Estimates for ideal, clean interfaces

hexagonal NbAu2(10-10)/hexagonal Mg(10-10) stack; estimated r²SCAN+rVV10; work of separation: 2.7 J/m²
cubic VN(100)/cubic PtAs2(110) stack; estimated r²SCAN+rVV10 (remark: this method failed a lab check: work of separation); work of separation: 1.33 J/m²
cubic BeS(110)/cubic CdS(110) stack; estimated r²SCAN+rVV10; work of separation: 0.33 J/m²
Pm-3m ErMg(111) on I4/mmm Sr2TiO4(001); estimated r²SCAN+rVV10 (remark: this method failed a lab check: work of separation); work of separation: 1.78 J/m²
Pc Ag2ZnSiS4(010) on Fm-3m CeO2(111); estimated r²SCAN+rVV10; work of separation: 0.83 J/m²
P42/mnm CoGa3(001) on Im-3m Ir3Ge7(100); estimated r²SCAN+rVV10; work of separation: 2.62 J/m²
cubic Th(100)/orthorhombic CdP2(100) stack; estimated r²SCAN+rVV10 (remark: this method failed a lab check: work of separation); work of separation: 1.67 J/m²
cubic YPt3(110)/cubic HoHg(100) stack; estimated r²SCAN+rVV10; work of separation: 4.44 J/m²
tetragonal Nb5Si3(101)/cubic KCl(110) stack; estimated r²SCAN+rVV10 (remark: this method failed a lab check: work of separation); work of separation: 0.73 J/m²
hexagonal RhTe(10-10)/cubic CaSe(100) stack; estimated r²SCAN+rVV10 (remark: this method failed a lab check: work of separation); work of separation: 0.3 J/m²
tetragonal RuO2(100)/cubic Ag(100) stack; estimated r²SCAN+rVV10; work of separation: 1.26 J/m²
orthorhombic RuAl2(101)/monoclinic YTaO4(001) stack; estimated r²SCAN+rVV10; work of separation: 1.48 J/m²
cubic ZrRh3(110)/cubic La2O3(110) stack; estimated r²SCAN+rVV10 (remark: this method failed a lab check: work of separation); work of separation: 2.27 J/m²
cubic Ir(111)/cubic Rh(100) stack; estimated r²SCAN+rVV10; work of separation: 5.22 J/m²
hexagonal Ti3AlC2(0001)/cubic SrMg(111) stack; estimated r²SCAN+rVV10; work of separation: 2.24 J/m²
tetragonal MnAl(001)/cubic SrMg(100) stack; estimated r²SCAN+rVV10; work of separation: 2.21 J/m²
orthorhombic TiB(001)/hexagonal NaO(10-10) stack; estimated r²SCAN+rVV10 (remark: this method failed a lab check: work of separation); work of separation: 4.85 J/m²
cubic YSe(100)/cubic TiCoSb(110) stack; estimated r²SCAN+rVV10 (remark: this method failed a lab check: work of separation); work of separation: 1.82 J/m²
hexagonal Ta2AlC(0001)/tetragonal MoSi2(101) stack; estimated r²SCAN+rVV10; work of separation: 4.82 J/m²
Fm-3m YSb(100) on P42/mnm ZnF2(100); estimated r²SCAN+rVV10 (remark: this method failed a lab check: work of separation); work of separation: 0.77 J/m²
tetragonal NbRu(101)/tetragonal ZrH2(112) stack; estimated r²SCAN+rVV10; work of separation: 2.93 J/m²
C2/c BiVO4(010) on Pnma Cs2S(100); estimated r²SCAN+rVV10; work of separation: 0.54 J/m²
P63/mmc ZrNi3(10-10) on P-4m2 Si3Ge(210) [diamond structure (310)]; estimated r²SCAN+rVV10 (remark: this method failed a lab check: work of separation); work of separation: 3.64 J/m²
R-3c Ni3C(01-12) on Fm-3m KBr(110); estimated r²SCAN+rVV10 (remark: this method failed a lab check: work of separation); work of separation: 0.8 J/m²